Machine-learning estimates, not calculations

According to estimated r2SCAN+rVV10, Fm-3m Al(100) on P-3m1 Ge2As2Te5(0001) (remark: this method failed a lab check: work of separation) has a work of separation (WoS) of 0.69 J/m2.
At the estimated r2SCAN+rVV10 level, orthorhombic SnS(100) covered by hexagonal NbSi2(10-11) (remark: this method failed a lab check: work of separation) shows a work of separation (WoS) of 1.02 J/m2.